Approximate values: calculated results with some random noise added.

Note on F on O's site next to F on O's site in alpha-Al2O3 (R-3c): metastable transition level ε(2+/+) measured from the VBM with approximate DFT-HSE06 is 6.64 eV.
Entry for the IrSn$_2$/AlGaAs$_2$(001) metal-semiconductor junction (remark: this method failed its lab check): approximate r2SCAN with HSE06 band edges n-type Schottky barrier = about 1.0 eV.
Turning to the Sb dopant occupying void site 2, surrounded by 3 Ti and 6 Si atoms, in the film of amorphous-Ti$_{0.50}$Si$_{0.50}$-on-Si contact sample 1, the approximate HSE06 + spin-orbit coupling ΔSBH for electrons amounts to 0.16 eV.
Estimated migration energy along [0 0 1] for Zn migration by the interstitial mechanism in Si2N2O (Cmc21, orthorhombic, charge 0) (approximate DFT-r2SCAN): 0.27 eV.
Based on approximate DFT-HSE06, the pair binding energy (positive means attraction) for neutral pair from neutral constituents for the Hf-C pair (Hf$_{\mathrm{Al}}$–C$_{\mathrm{Al}}$) in sapphire (aluminum(III) oxide) (remark: C_Al–Hf_Al(0) has rearranged away from the named sites) is estimated at 3.73 eV.
System: the Si-B pair (Si$_{\mathrm{i}}$–B$_{\mathrm{Si}}$) in elemental silicon; functional: approximate DFT-HSE06; pair binding energy (positive means attraction) for neutral pair from neutral constituents: about 1.3 eV.
The approximate dielectric-dependent hybrid + spin-orbit coupling prediction for the conduction band step from the first layer to the second layer of LaAl0.25Lu0.75O3/LaGa0.5Sc0.5O3 on LaGa0.5Sc0.5O3(001) (remark: this method failed a lab check: barrier for electrons) is -0.57 eV.
Applied to the Si$_{0.75}$Ge$_{0.25}$/Si(001) heterointerface (remark: the alloy is an ordered stand-in), approximate DFT-r2SCAN gives the conduction band step from Si to Si$_{0.75}$Ge$_{0.25}$ as about -0.03 eV.
The approximate DFT-HSE06 result for the migration barrier in all three dimensions of diffusion of interstitial Ag in GeSi (F-43m, no. 216, ordered zinc-blende, 1+ charge state) is 0.9 eV.
System: substitutional Se on Si site 5, coordinated by 6 Ti and 2 Si, on the film side of the interface between Si and amorphous Ti$_{0.50}$Si$_{0.50}$ (wide sample 4); functional: approximate HSE06 + spin-orbit coupling; E$_{seg}$ (bulk → site): about -1.8 eV.
Checked the approximate DFT-HSE06 pair binding energy (positive means attraction) for Fermi level at the host's own trapped hole's level for Y on Ca's site next to Y on Ca's site in CaF2 (Fm-3m) and got -0.3 eV.
